Every entry in this file is a machine-learned estimate of what the listed functional would return, not a calculated or measured result. Some random noise has been added.

At the ML-predicted r2SCAN level, the segregation energy per dopant atom for an interface between BaGe6 and Si(001) containing interstitial Ta (remark: an idealized interface) is -1.3 eV.
The binding energy (drop in energy from two distant neutral defects to one neutral pair) obtained with ML-predicted HSE06 for germanium with the Hf_Ge substitutional defect sitting right next to Mo at a site normally held by Ge is 1.5 eV.
For the W(110)/Si-ended Ti3SiC2(0001) (312 MAX structure) junction incorporating Cl at 0.58 monolayer coverage (remark: not checked against measurements), ML-predicted r2SCAN gives the relaxed work of adhesion as about 0.0 J/m².
Evaluating the relaxed work of separation (cost per unit area of detaching the film, with the impurity on the more favourable face) for an overlayer of Pt3Sn(111) on V-ended aluminium diboride-type VB2(0001) with S at 9.0 atoms per nm² at the buried interface (remark: this method has passed no lab check, and failed one on pairs that react) with ML-predicted r2SCAN+rVV10 gives 1.26 J/m2.
Within the ML-predicted HSE06 approximation, the stepwise interstitial binding energy for an interstitial Al atom held at the vacancy-centred B2V cluster in Ge (Fd-3m) (remark: all defects neutral) takes the value 5.96 eV.
Estimated pairwise binding energy for a pair of adjacent defects in silicon comprising Ge substituting for Si and Sc occupying one Si site (remark: all defects neutral) (ML-predicted HSE06): about 0.34 eV.
ML-predicted r2SCAN interfacial dopant segregation energy for Sb on a host lattice site sitting between the Ni2Si film and the Ge(111) surface (remark: an idealized interface): about -0.92 eV.
The ML-predicted HSE06 interstitial detachment energy (cost of moving the added interstitial far from the cluster, all species neutral) for interstitial W held at a vacancy whose nearest neighbours include two Al in Si (Fd-3m) is 2.9 eV.
The table lists the ML-predicted r2SCAN+rVV10 work of separation (relaxed separated slabs minus the joined interface, per unit area, with the impurity on its preferred side) for the Ti(0001)/Ga-ended 211 MAX-type Ti2GaC(0001) boundary decorated with 5.3e14 atoms/cm² of Cr (remark: this method has passed no lab check, and failed one on pairs that react) as 3.8 J/m².
Q: What is the ML-predicted HSE06 pairing energy (isolated neutral defects minus neutral pair, positive if bound) for SiGe containing an extra Zn atom between lattice sites and Ca substituting for Si as nearest neighbours? A: 2.39 eV.
If ML-predicted HSE06 is used for a single Hf interstitial paired with the As monovacancy at nearest-neighbour distance in InGaAs2 (P-4m2) (remark: all defects neutral), the resulting pairwise binding energy is 1.54 eV.
Our ML-predicted r2SCAN+rVV10 estimate of the relaxed separation energy per unit area for the CoAl(110)-on-Co-ended FeSi-type CoSi(111) interface carrying O impurities at 4.5e14 cm⁻² (remark: this method has passed no lab check, and failed one on pairs that react) is 2.23 J/m².
The ML-predicted r2SCAN segregation energy (best interface site versus semiconductor bulk, negative values favour pile-up) for interstitial Co sitting between the Au (fcc) film and the Ge(110) surface (remark: an idealized interface) is -1.48 eV.
The ML-predicted r2SCAN work of separation for a layer of In(101) on a substrate of tetragonal zirconia-type ZrO2(001) with 6.8 atoms of Ti per square nanometre sandwiched between them (remark: not checked against measurements) is 1.7 J/m².
The entry for rutile TiO2 with Te occupying one O site sitting right next to an interstitial Pd atom records the ML-predicted HSE06 neutral-state binding energy as -0.41 eV.
We consider the 1NN complex of substitutional Ti on the Ga site with an empty O lattice site in Ga2O3 (C2/m), for which the ML-predicted HSE06 defect-pair binding energy (all species neutral, positive for attraction) is -1.1 eV.
System: Be substituting for La paired with the S_i defect at nearest-neighbour distance in hexagonal La2O3 (remark: all defects neutral); functional: ML-predicted HSE06; pairwise binding energy: about 2.1 eV.
ML-predicted HSE06 puts the neutral-interstitial binding energy for the C interstitial bound to a monovacancy with three Mg substituted in its first shell in Si (Fd-3m) at about 3.1 eV.
